Estimates for ideal, clean interfaces

| Formula | Functional | Remark | Work of separation [J/m²] |
|---|---|---|---|
| CsCl-type SmRh(100)/cubic Yb(100) stack | surrogate r²SCAN+rVV10 | - | 2.79 |
| tetragonal Ta3B2(110)/orthorhombic BaCu2Se2(001) stack | surrogate r²SCAN+rVV10 | this method failed a lab check: work of separation | 3.16 |
| WC-type MoP(10-11)/orthorhombic ZrPtGe(001) stack | surrogate r²SCAN+rVV10 | - | 3.18 |
| cubic TiC(100)/β′-NbRu(111) stack | surrogate r²SCAN+rVV10 | - | 3.49 |
| WC-type MoP(10-10)/cubic OsSi(110) stack | surrogate r²SCAN+rVV10 | this method failed a lab check: work of separation | 2.86 |
| tetragonal Hf2Si(101)/fcc Ni(111) stack | surrogate r²SCAN+rVV10 | - | 4 |
| rhombohedral RbHoSe2(10-14)/rhombohedral RbErS2(10-14) stack | surrogate r²SCAN+rVV10 | - | 0.95 |
| trigonal MgBr2(0001)/monoclinic Y2SiO5(11-1) stack | surrogate r²SCAN+rVV10 | - | 0.29 |